{"formula": "AlY4B", "sg": "No. 194", "xc": "ML-r²SCAN", "C33 [GPa]": 101}
{"formula": "CrPdTi2", "sg": "No. 123", "xc": "ML-r²SCAN", "d(log moment)/d(log volume)": 5.94}
{"formula": "C7Cl11NO3Se", "sg": "No. 9", "xc": "ML-r²SCAN+rVV10", "K [GPa]": 11}
{"formula": "BiCu2N3", "sg": "No. 63", "xc": "ML-r²SCAN+rVV10", "plasmonic FOM (−Re ε/Im ε) at 633 nm": 0.14}
{"formula": "melt-quenched amorphous Ga47Se36Al17", "xc": "ML-r²SCAN+rVV10", "remark": "a learned potential made the glass", "mean bond length ⟨d⟩ [angstrom]": 2.473}
{"formula": "C24H30Fe2N2O2", "sg": "No. 2", "xc": "ML-r²SCAN+rVV10 shifted to the HSE06 gap", "589 nm refractive index": 1.79}
{"formula": "Sb4GeTe3", "sg": "Cmmm", "case": "(201) surface", "xc": "ML-r²SCAN", "direction-averaged surface stress (tensile positive) [N/m]": 0.34}
{"formula": "Al3RhYb3Ge2", "sg": "No. 189", "xc": "ML-r²SCAN", "electronic density of states N(EF) with SO coupling [per eV per atom]": 1.65}
{"formula": "GaNa4F7", "sg": "No. 12", "xc": "ML-r²SCAN", "V/N [Å^3/atom]": 12.7}
{"formula": "Ac2Te4O11", "sg": "No. 15", "xc": "ML-r²SCAN", "K [GPa]": 44}
{"formula": "Al2Ga3Ag3", "sg": "No. 12", "xc": "ML-r²SCAN", "r.m.s. Fermi speed [×10⁵ m/s]": 9.9}
{"formula": "MgBa2Na6", "sg": "No. 19", "xc": "ML-r²SCAN", "longitudinal sound velocity [km s⁻¹]": 2.76}